## V6FeRu5 (#71), (110) face
ML-RPBE results
ΔE_COOH* (RPBE): -1.58 eV

## K2BaNa2LiP14 (#61), (010) face
an ML model of the study of adsorption in HSE06+D4 (starting from r2SCAN+rVV10's structures) results
S* adsorption energy ΔE_ads (hybrid DFT, HSE06+D4): -0.57 eV